Estimated by a model fitted to DFT

monoclinic HfO2, Ca on Hf's site next to P on Hf's site by ML-estimated HSE06 (remark: shallow levels aren't counted) -> transition level for +1/-1 relative to the VBM 1.23 eV